These calculated values have been blurred a little, so none is exact

{"compound": "4H-SiC", "system": "Cl on C's site next to a vacancy of C", "method": "approximate HSE06", "remark": "Cl_C–v_C(+4) may not be converged", "transition level for +4/+3 relative to the VBM [eV]": 0.8}
{"compound": "wurtzite AlN", "system": "Ga occupying one Al site in the first coordination shell of Si substituting for Al", "method": "approximate HSE06", "transition level for +1/-1 relative to the VBM [eV]": 5.31}
{"compound": "m-HfO2", "system": "F_i defect in the first coordination shell of the Lu-on-Hf substitution", "method": "approximate HSE06", "remark": "Lu_Hf–F_i(+1) can rearrange into a lower defect; the host may rearrange around Lu_Hf–F_i(+1); a lower state of Lu_Hf–F_i(+1) may be missing; Lu_Hf–F_i(0) can rearrange into a lower defect; the host may rearrange around Lu_Hf–F_i(0); Lu_Hf–F_i can rearrange into a lower defect", "+1/0 ionization level above the VBM [eV]": 0.58}
{"compound": "InGaZnO4", "space_group": "P2/m", "system": "vacant Zn site as a nearest neighbour of the Al-on-Ga substitution, an ordered alloy", "method": "approximate HSE06", "remark": "the host may rearrange around Al_Ga–v_Zn(+1); a lower state of Al_Ga–v_Zn(+1) may be missing; Al_Ga–v_Zn can rearrange into a lower defect", "+1/-2 level, VBM-referenced [eV]": 1.22}
{"compound": "bixbyite In2O3", "space_group": "Ia-3", "system": "substitutional Ti on the In sublattice next to interstitial O", "method": "approximate HSE06", "position of the +2/+1 level above the VBM [eV]": 0.08}
{"compound": "sapphire (Al2O3)", "system": "one C atom in place of a host Al atom directly beside the C-on-Al substitution", "method": "approximate HSE06", "remark": "the host may rearrange around C_Al–C_Al(0); C_Al–C_Al(0) may not be converged", "location of ε(0/-2) above the valence band edge [eV]": 5.28}
{"compound": "monoclinic ZrO2", "system": "niobium in place of one zirconium atom next to silicon replacing a zirconium atom", "method": "approximate HSE06", "remark": "some electrons of Nb_Zr–Si_Zr(-2) may be the host's own", "-1/-2 ionization level above the VBM [eV]": 4.98}
{"compound": "fluorite CaF2", "system": "interstitial F atom and Y at a site normally held by Ca side by side", "method": "approximate HSE06", "position of the +1/0 level above the VBM [eV]": 1.05}
{"compound": "rhombohedral perovskite LaAlO3", "system": "complex of the La vacancy and a vacant O site", "method": "approximate HSE06", "transition level above valence band (-1/-2) [eV]": 4.34}